# Learned estimates of DFT results (not simulated directly)

the interface of Si₀.₀₃₁₂₅Ge₀.₉₆₈₇₅ with GaAs₀.₇₅Sb₀.₂₅ on In₀.₃₁₂₅Ga₀.₆₈₇₅As₀.₉₃₇₅P₀.₀₆₂₅(001) was studied in ML-HSE06 with spin–orbit coupling (remark: this method failed a lab check), where its conduction band lineup (GaAs₀.₇₅Sb₀.₂₅ measured from Si₀.₀₃₁₂₅Ge₀.₉₆₈₇₅) equals 0.09 eV.
the interface of GaAs₀.₆₈₇₅Sb₀.₃₁₂₅ with In₀.₂₅Al₀.₇₅As₀.₃₇₅Sb₀.₆₂₅ on In₀.₁₂₅Al₀.₈₇₅As(001) was studied in ML-HSE06 with spin–orbit coupling (remark: this method failed a lab check), where its conduction band lineup (In₀.₂₅Al₀.₇₅As₀.₃₇₅Sb₀.₆₂₅ measured from GaAs₀.₆₈₇₅Sb₀.₃₁₂₅) equals 0.17 eV.
the interface of In₀.₁₈₇₅Ga₀.₈₁₂₅As with GaAs₀.₆₂₅P₀.₃₇₅ on GaAs(001) was studied in ML-HSE06 with spin–orbit coupling (remark: this method failed a lab check), where its conduction band lineup (GaAs₀.₆₂₅P₀.₃₇₅ measured from In₀.₁₈₇₅Ga₀.₈₁₂₅As) equals 0.40 eV.
Within ML-HSE06 with spin–orbit coupling, the interface of Al₀.₀₆₂₅Ga₀.₉₃₇₅P₀.₁₈₇₅Sb₀.₈₁₂₅ with In₀.₁₂₅Al₀.₈₇₅As₀.₁₂₅Sb₀.₈₇₅ on GaSb(001) (remark: this method failed a lab check) is found to have a conduction band lineup (In₀.₁₂₅Al₀.₈₇₅As₀.₁₂₅Sb₀.₈₇₅ measured from Al₀.₀₆₂₅Ga₀.₉₃₇₅P₀.₁₈₇₅Sb₀.₈₁₂₅) of 0.56 eV.
Within ML-HSE06 with spin–orbit coupling, In0.875Al0.125As0.4375Sb0.5625/GaSb on InP(001) (remark: this method failed a lab check) is found to have a conduction band lineup (GaSb measured from In₀.₈₇₅Al₀.₁₂₅As₀.₄₃₇₅Sb₀.₅₆₂₅) of 0.54 eV.
Within ML-HSE06 with spin–orbit coupling, the interface of Zn₀.₄₃₇₅Cd₀.₅₆₂₅Se with In₀.₅Al₀.₅As₀.₉₃₇₅Sb₀.₀₆₂₅ on ZnS₀.₃₁₂₅Te₀.₆₈₇₅(001) (remark: this method failed a lab check) is found to have a conduction band lineup (In₀.₅Al₀.₅As₀.₉₃₇₅Sb₀.₀₆₂₅ measured from Zn₀.₄₃₇₅Cd₀.₅₆₂₅Se) of 0.36 eV.
Within ML-HSE06 with spin–orbit coupling, the interface of Al₀.₈₇₅Ga₀.₁₂₅P₀.₅₆₂₅Sb₀.₄₃₇₅ with Ge on GaAs(001) (remark: this method failed a lab check) is found to have a conduction band lineup (Ge measured from Al₀.₈₇₅Ga₀.₁₂₅P₀.₅₆₂₅Sb₀.₄₃₇₅) of 0.12 eV.
Within ML-HSE06 with spin–orbit coupling, the interface of In₀.₁₈₇₅Al₀.₁₂₅Ga₀.₆₈₇₅As with In₀.₁₂₅Al₀.₆₂₅Ga₀.₂₅As₀.₃₇₅P₀.₆₂₅ on GaAs(110) (remark: this method failed a lab check) is found to have a conduction band lineup (In₀.₁₂₅Al₀.₆₂₅Ga₀.₂₅As₀.₃₇₅P₀.₆₂₅ measured from In₀.₁₈₇₅Al₀.₁₂₅Ga₀.₆₈₇₅As) of 0.17 eV.
the interface of GaAs₀.₅₆₂₅P₀.₄₃₇₅ with Al₀.₀₆₂₅Ga₀.₉₃₇₅As on In₀.₁₈₇₅Ga₀.₈₁₂₅P(001) was studied in ML-HSE06 with spin–orbit coupling (remark: this method failed a lab check), where its conduction band lineup (Al₀.₀₆₂₅Ga₀.₉₃₇₅As measured from GaAs₀.₅₆₂₅P₀.₄₃₇₅) equals -0.20 eV.
Within ML-HSE06 with spin–orbit coupling, AlAs/GaP0.5625Sb0.4375 on InP(001) (remark: this method failed a lab check) is found to have a conduction band lineup (GaP₀.₅₆₂₅Sb₀.₄₃₇₅ measured from AlAs) of 0.11 eV.
the interface of InAs with Al₀.₁₂₅Ga₀.₈₇₅As on Al₀.₃₇₅Ga₀.₆₂₅As(001) was studied in ML-HSE06 with spin–orbit coupling (remark: this method failed a lab check), where its conduction band lineup (Al₀.₁₂₅Ga₀.₈₇₅As measured from InAs) equals 0.68 eV.
Within ML-HSE06 with spin–orbit coupling, the interface of InAs with Al₀.₉₃₇₅Ga₀.₀₆₂₅As on GaAs(001) (remark: this method failed a lab check) is found to have a conduction band lineup (Al₀.₉₃₇₅Ga₀.₀₆₂₅As measured from InAs) of 0.80 eV.